Compound  Symmetry  System  Functional  Remark  Result
Nb2VSbSe12S2  P2_1  -  ML-r2SCAN  -  hole mass 3 mₑ
Ba2Ca2TiCdF14  P42/nnm  -  ML-r2SCAN+U and HSE06  -  optical dielectric constant 2.3
amorphous Ga54Zn33Ca13 oxide  -  -  ML-r2SCAN  a learned potential made the glass  static k value 12
Ba24AuMo7O48  P-1  Au and Ba on each other's sites, charge: 0  ML-r2SCAN  -  energy required to interchange two atoms on nearby lattice sites 2.2 eV
a-Al2O3 covered by V3Sn, with 4.5 O/nm² at the interface  -  -  ML-r2SCAN  a learned potential made the glass  unrelaxed interfacial separation energy per unit area 1.7 J/m²
hexagonal TaB2(10-11) covered by cubic CoSi2(111)  -  -  ML-r2SCAN+rVV10  this method failed a lab check  work of separation 2.7 J/m²
Cs5V2Se6  P1  -  ML-HSE06  -  predicted bandgap 1.6 eV
KNa11Rh6F36  P321  -  ML-r2SCAN  -  shear modulus G 14 GPa
Fm-3m TbAs(100) on R-3m LaCuO2(11-20)  -  -  ML-r2SCAN+rVV10 with HSE06 band edges  this method failed a lab check; 4f levels left out  electron injection barrier 1.3 eV
KTl(SeH)2  I4/m  -  ML-r2SCAN  -  hole mass 0.8 mₑ
SbSSe2  P1  (1-10) surface  ML-r2SCAN  -  γ_surf 0.1 J/m²
Fe7ZrTa4  P-3m1  -  ML-r2SCAN  -  formation enthalpy -0.1 eV atom⁻¹